# Estimates from a network trained on simulations (not calculations)

## KRbMnO3 (P-1)
ML-DFT-r2SCAN results
shear modulus: 15.8 GPa